{"formula": "amorphous Zr0.7Ti0.3O2 on monolayer WS2", "xc": "ML-r2SCAN with hybrid band edges", "remark": "a learned potential made the glass; this method failed a lab check", "conduction band offset ΔE_c (positive if lower in WS2) [eV]": 0.87}
{"formula": "junction between In0.0625Ga0.9375As0.125P0.875 and Al0.0625Ga0.9375As (substrate: Si0.25Ge0.75(110))", "xc": "ML-HSE06 + SOC", "remark": "this method failed a lab check", "conduction band offset ΔE_c (positive if lower in In0.0625Ga0.9375As0.125P0.875) [eV]": -0.15}
{"formula": "RhPt3Sb4", "sg": "P-3m1", "case": "(10-10) surface", "xc": "ML-r²SCAN", "surface energy γ [J m-2]": 0.73}
{"formula": "Li2CeP2", "sg": "P-3m1", "case": "interstitial P (P_i) diffusion, path: the easiest", "xc": "ML-r2SCAN+rVV10 on a learned potential's paths", "migration energy barrier [eV]": 0.94}
{"formula": "amorphous tantalum aluminum oxide (Al/(Ta+Al) = 0.14)", "xc": "ML-r2SCAN with HSE06's shift", "remark": "a learned potential made the glass; this method failed a lab check", "estimated E_g (Tauc) [eV]": 4.72}
{"formula": "junction between InAs0.3125P0.6875 and GaP0.625Sb0.375 (substrate: InP(110))", "xc": "ML-HSE06 + SOC", "remark": "this method failed a lab check", "valence band offset ΔE_v (positive if lower in GaP0.625Sb0.375) [eV]": -0.50}
{"formula": "RbLiZn3PtSe3", "sg": "Immm", "xc": "ML-r2SCAN+rVV10", "electron effective mass m* [m0]": 0.39}
{"formula": "Pt2B(10-10)/InGaO3(0001) interface", "xc": "ML-r2SCAN+rVV10 with HSE06 band edges", "remark": "this method failed a lab check", "E_c − E_F at the interface [eV]": 0.14}
{"formula": "SrSc7V7O28(SO4)", "sg": "I222", "case": "(110) surface", "xc": "ML-r²SCAN", "surface energy γ [J m-2]": 0.74}
{"formula": "Cu(111)/Ca-terminated orthorhombic perovskite-structured CaZrO3(010) interface", "xc": "ML-r2SCAN+rVV10", "remark": "this method failed a lab check", "work of separation [J m-2]": 1.03}
{"formula": "CaCuGe3", "sg": "C2/m", "xc": "ML-r²SCAN", "rigidity modulus [GPa]": 36.3}
{"formula": "ScSb(100)/Bi2Se3(0001) interface", "xc": "ML-r2SCAN+rVV10 with HSE06 band edges", "remark": "this method failed a lab check", "E_c − E_F at the interface [eV]": -0.91}
{"formula": "MgTa2O6", "sg": "C2/c", "xc": "ML-r2SCAN+U", "remark": "without LO-TO splitting", "highest-frequency Γ mode without LO–TO splitting [1/cm]": 904}
{"formula": "CdMnBr4", "sg": "R-3m", "xc": "ML-HSE06", "estimated VBM–CBM gap [eV]": 3.89}
{"formula": "junction between In0.6875Ga0.3125As0.625Sb0.375 and In0.4375Al0.5625As0.5Sb0.5 (substrate: In0.4375Al0.5625As(001))", "xc": "ML-HSE06 + SOC", "remark": "this method failed a lab check", "conduction band offset ΔE_c (positive if lower in In0.6875Ga0.3125As0.625Sb0.375) [eV]": 0.75}
{"formula": "film of a-Ca0.6Zr0.4O1.02P0.25 on GaN", "xc": "ML-r2SCAN with hybrid band edges", "remark": "a learned potential made the glass; this method failed a lab check", "conduction band offset ΔE_c (positive if lower in GaN) [eV]": 1.32}
{"formula": "amorphous Ge–Si–Te–Se (38 at.% Ge, 13 at.% Si, 17 at.% Te and 32 at.% Se)", "xc": "ML-r2SCAN+D3", "remark": "a learned potential made the glass", "estimated energy gap excluding band tails [eV]": 1.32}
{"formula": "AcScWO6(0001) surface", "sg": "P-31c", "xc": "ML-r²SCAN", "ionization potential (IP) [eV]": 4.89}
{"formula": "Te2SO7(010)/SrS(100) stack", "xc": "ML-r2SCAN+rVV10 with HSE06 band edges", "valence band offset ΔE_v (positive if lower in SrS) [eV]": -3.95}
{"formula": "monolayer WS2 on Td-MoTe2", "xc": "ML-r2SCAN+rVV10 with HSE06 band edges", "remark": "this method failed a lab check", "E_c − E_F at the interface [eV]": 0.95}
{"formula": "LiSc2CuSe4", "sg": "P-1", "xc": "ML-r²SCAN", "electronic part of the relative permittivity at the r²SCAN level": 8.6}
{"formula": "bilayer FeCl2", "xc": "ML-r2SCAN+rVV10", "remark": "this method failed a lab check", "work of separation [J m-2]": 0.207}
{"formula": "Zn(0001)/rock salt-structured KBr(110) interface", "xc": "ML-r2SCAN+rVV10", "remark": "this method failed a lab check", "work of separation [J m-2]": 0.34}
{"formula": "Ca4Bi3As", "sg": "P-3m1", "xc": "ML-r2SCAN+rVV10", "plasma energy [eV]": 3.50}